a-Mo74Al16N10 was studied in ML-r²SCAN (remark: a learned potential made the glass), where its formation energy per atom equals 0.1 eV atom⁻¹.